Estimates for ideal, clean interfaces

compound; functional; remark; work of separation [J/m²]
Fm-3m LaBi(100)/P3121 GaPO4(10-12); ML-estimated r²SCAN+rVV10; this method failed a lab check: work of separation; 1.64
Fm-3m Co(100) on P21/m Pt6Si5(001); ML-estimated r²SCAN+rVV10; -; 4.45
Fm-3m Cu(100)/R-3m RbLuO2(10-14); ML-estimated r²SCAN+rVV10; this method failed a lab check: work of separation; 0.82
P4/mmm NbIr(100) on Cmcm BaCu4S3(010); ML-estimated r²SCAN+rVV10; this method failed a lab check: work of separation; 2.24
I4/mmm Ba3In2O6(001)/P21/c As2Se3(010); ML-estimated r²SCAN+rVV10; -; 0.42
Pa-3 PdSb2(111) on Pnma PbBr2(001); ML-estimated r²SCAN+rVV10; this method failed a lab check: work of separation; 0.82
Fd-3m HfW2(111)/P63/mmc V2GaC(0001); ML-estimated r²SCAN+rVV10; -; 5.69
Im-3m Li(110)/I41/amd ScVO4(110); ML-estimated r²SCAN+rVV10; this method failed a lab check: work of separation; 1.7
Pm-3m CsCl(110) on Fm-3m Mg2Sn(110); ML-estimated r²SCAN+rVV10; -; 0.4
Pm-3m AuZn(100)/Pm-3m TiTc(111); ML-estimated r²SCAN+rVV10; -; 3.66
P63/mmc Hf(10-10)/I41/a BaMoO4(101); ML-estimated r²SCAN+rVV10; this method failed a lab check: work of separation; 1.65
P-6m2 MoP(10-10) on Pm-3m NbRh3(100); ML-estimated r²SCAN+rVV10; -; 4.36
Pm-3n V3Sb(110)/P63/mmc Ru(0001); ML-estimated r²SCAN+rVV10; -; 5.54
P4/mmm NbRu(110) on Pnma Fe3C(110); ML-estimated r²SCAN+rVV10; -; 4.38
P63/mmc PtSb(10-10)/P63/mmc Ta4AlC3(0001); ML-estimated r²SCAN+rVV10; -; 3
R-3m MoB2(10-14)/Cmce Ga(100); ML-estimated r²SCAN+rVV10; -; 2.15
I41/a SrAu2O4(100)/4H SiC(10-10); ML-estimated r²SCAN+rVV10; -; 4.27
P-3m1 Ni2In3(10-10)/Pm-3m NiAl(110); ML-estimated r²SCAN+rVV10; -; 2.42
Fm-3m TiN(100) on I-4 ZnAl2Te4(100); ML-estimated r²SCAN+rVV10; this method failed a lab check: work of separation; 0.41
Pnma K2SO4(100)/R-3m Ba3V2O8(0001); ML-estimated r²SCAN+rVV10; -; 0.7
P63/mmc Tm(0001) on I4/mmm In(101); ML-estimated r²SCAN+rVV10; -; 2.4
NiAl(110) on PtSi(210) (MnP structure); ML-estimated r²SCAN+rVV10; this method has passed no lab check, and failed one on pairs that react; 2.5
P41212 Ti5Si4(100)/F-43m ZnTe(110); ML-estimated r²SCAN+rVV10; this method failed a lab check: work of separation; 1.57
P4/nmm HfSiS(001)/P21/c TaON(100); ML-estimated r²SCAN+rVV10; this method failed a lab check: work of separation; 1.51